Calculated results with some random noise added

Task: estimate the approximate r2SCAN result for O_i in TiSi2 (Fddd) (C54).
Answer: kinetic barrier to long-range diffusion (along [1 0 0]) 0.43 eV

Q: What does approximate r2SCAN give for the Al_Ca–V_Ca complex [-1] in CaF2 (fluorite-type)?
A: The kinetic barrier to long-range diffusion (in all three dimensions) is 1.63 eV.

Q: What does approximate r2SCAN give for interstitially diffusing Au with charge -1 in ZrO2 (monoclinic) (remark: The r2SCAN search in 96 sites also met a path whose top is at only about 1.3 eV)?
A: The long-range migration barrier (within the (1 0 0) plane) is 1.97 eV.

Task: estimate the approximate r2SCAN result for the +1 state of Sb_int in zinc-blende ZnS.
Answer: energy barrier for diffusion (excluding formation) (in all three dimensions) 1.53 eV

Task: estimate the approximate HSE06 result for Ti(i) carrying total charge +4 in Y3Al5O12 (Ia-3d) (garnet) (remark: In r2SCAN a form with the displaced host atom further from the guest, or the host further rearranged, lies up to 0.2 eV below the lowest compact form).
Answer: migration barrier (in all three dimensions) 1.66 eV

Q: What does approximate r2SCAN give for the +1 state of H on interstitial sites in Ga2O3 (β-phase)?
A: The migration barrier (along [0 1 0]) is 0.16 eV.

Task: estimate the approximate r2SCAN result for the +1 state of K(i) in WSe2 (bulk 2H) (remark: r2SCAN's barrier changed by -0.31 eV from the smaller supercell to the larger, so it may not be converged in the cell's size).
Answer: kinetic barrier to long-range diffusion (within the (0 0 1) plane) 1.09 eV

Task: estimate the approximate HSE06 result for the +1 state of diffusing H interstitials in WS2 (P63/mmc) (bulk 2H).
Answer: hopping barrier for long-range diffusion (within the (0 0 1) plane) 0.24 eV

Task: estimate the approximate r2SCAN result for interstitial O atoms in the 0 charge state in Si (diamond-cubic) (remark: At the highest saddle the closed shell isn't the lowest electronic state).
Answer: diffusion barrier (in all three dimensions) 2.83 eV

Task: estimate the approximate HSE06 result for the +2 state of Ni interstitial in YF3 (orthorhombic, unpaired electrons: 2).
Answer: migration barrier (along [0 1 0]) 2 eV

Q: What does approximate r2SCAN give for migration of interstitial K in HfZrO4 (Pc) (ordered ferroelectric, charge +1)?
A: The migration barrier (along [0 0 1]) is 1.74 eV.

Task: estimate the approximate r2SCAN result for the interstitial K atom in the +1 charge state in HfO2 (P21/c) (monoclinic).
Answer: kinetic barrier to long-range diffusion (along [0 1 0]) 2.11 eV

Q: What does approximate r2SCAN give for Zr on interstitial sites carrying total charge +4 in BN (zinc-blende) (remark: In r2SCAN a form with the displaced host atom further from the guest, or the host further rearranged, lies up to 0.6 eV below the lowest compact form)?
A: The rate-limiting migration barrier (in all three dimensions) is 3.99 eV.

Task: estimate the approximate r2SCAN result for Li_i in charge state +1 in Ge (Fd-3m) (diamond-cubic).
Answer: energy barrier for diffusion (excluding formation) (in all three dimensions) 0.56 eV

Task: estimate the approximate r2SCAN result for interstitial Sb diffusion in GaAs (F-43m) (zinc-blende, charge +1).
Answer: hopping barrier for long-range diffusion (in all three dimensions) 1.29 eV

Task: estimate the approximate r2SCAN result for Fe interstitial carrying total charge +3 in LaAlO3 (R-3c) (rhombohedral, unpaired electrons: 3).
Answer: migration energy (along [1 2 -1]) 2.12 eV

Q: What does approximate HSE06 give for the interstitial C atom, q = -2 in Al2O3 (corundum)?
A: The migration barrier (in all three dimensions) is 2.16 eV.

Task: estimate the approximate HSE06 result for the Ge_In-V_In pair carrying total charge -2 in In2O3 (Ia-3) (bixbyite).
Answer: energy barrier for diffusion (excluding formation) (in all three dimensions) 2.46 eV

Task: estimate the approximate r2SCAN result for the +2 state of diffusing Mn interstitials in MgO (Fm-3m) (rock-salt, unpaired electrons: 5).
Answer: migration barrier (in all three dimensions) 0.56 eV

Q: What does approximate r2SCAN give for Sc migration by the vacancy mechanism in ZnO (P63mc) (wurtzite, on Zn's site, paired with a vacancy of Zn, charge -1)?
A: The long-range migration barrier (within the (0 0 1) plane) is 1.3 eV.

Task: estimate the approximate r2SCAN result for diffusing Ti interstitials in charge state +2 in BeO (P63mc) (wurtzite, unpaired electrons: 2).
Answer: migration barrier (within the (0 0 1) plane) 1.02 eV

Q: What does approximate r2SCAN give for Br_i in the +1 charge state in α-quartz SiO2?
A: The migration barrier (along [0 0 1]) is 0.27 eV.

Task: estimate the approximate HSE06 result for Al hopping via vacancies in Sc2O3 (Ia-3) (bixbyite, on Sc's site, paired with a vacancy of Sc, charge -3).
Answer: migration energy (in all three dimensions) 2.44 eV

Task: estimate the approximate HSE06 result for the interstitial Sb atom with charge +1 in CdTe (zinc-blende) (remark: The search reached its limit of time before it had tried every likely hop, so a lower path is likelier than usual).
Answer: migration energy (in all three dimensions) 0.88 eV